This document contains no calculations or measurements, only machine-learned estimates of what each named method would give. Some random noise has been added.

If you need the neutral-pair binding energy for interstitial Cr and interstitial Al side by side in quartz-type GeO2, surrogate HSE06 gives about 1.74 eV.
With exchange and correlation described by surrogate HSE06, the pair binding energy (neutral charge states, negative if unbound) for ZnO (P63mc) containing one As atom in place of a host O atom and the Ag interstitial as nearest neighbours is about 2.2 eV.
For the Mo_i defect with the Sb_W substitutional defect as its nearest neighbour in bulk 2H-WS2, the surrogate HSE06 neutral binding energy (referenced to the two isolated neutral defects, positive if pairing is favoured) is 1.94 eV.
The pair binding energy (energy of the isolated neutral defects minus that of the neutral pair) that surrogate HSE06 assigns to the nearest-neighbour pair of an added Au atom on top of the layer and substitutional Ag on the Te site in monolayer MoTe2 is 1.74 eV.
Result for the H-on-As substitution as a nearest neighbour of one Pt atom in place of a host B atom in BAs, surrogate HSE06 level, binding energy (cost of moving the two defects far apart, all species neutral): about 3.8 eV.
The entry for a defect pair in HfSiO4 with Ag on the Si sublattice next to substitutional La on the Si site records the surrogate HSE06 pair stabilization energy (energy saved by combining two neutral defects into a neutral complex) as 0.6 eV.
Here the binding energy (neutral pair relative to its separate neutral parts, positive if bound) for the Si_N substitutional defect and interstitial Mn side by side in cubic BN is given by surrogate HSE06 as 4.47 eV.
The entry for the nearest-neighbour configuration of S at a site normally held by As and one Cu atom in an interstitial position in In0.5Ga0.5As, with In and Ga in alternate (001) planes (the real alloy is mostly random) (remark: all defects neutral) records the surrogate HSE06 defect-defect binding energy as -0.1 eV.
Note on the 1NN complex of the Nb_i defect with Pd on the B sublattice in cubic BN: neutral-pair binding energy (positive when the pair is more stable than its separate neutral parts) with surrogate HSE06 is 3.0 eV.
Based on surrogate HSE06, the binding energy (energy released when two neutral defects form a neutral pair) for a pair of adjacent defects in InGaAs2 (P-4m2) comprising an extra Ni atom between lattice sites and the V_Ga defect is estimated at about 2.9 eV.
The predicted defect binding energy (pair and separate parts all uncharged, positive means bound) for a defect pair in BAs with the Ti-on-B substitution next to a single Cr interstitial, using surrogate HSE06, is about 1.67 eV.
The surrogate HSE06 prediction for the neutral-state binding energy of C substituting for Hf and an extra Ta atom between lattice sites on neighbouring sites in polar orthorhombic HfO2 is 5.11 eV.
The binding energy (energy released when two neutral defects form a neutral pair) that surrogate HSE06 assigns to substitutional Bi on the O site paired with an interstitial Pt atom at nearest-neighbour distance in θ-Al2O3 is about 4.40 eV.
The neutral binding energy (referenced to the two isolated neutral defects, positive if pairing is favoured) obtained with surrogate HSE06 for B occupying one Ga site and Bi at a site normally held by N on neighbouring sites in wurtzite GaN is 1.8 eV.
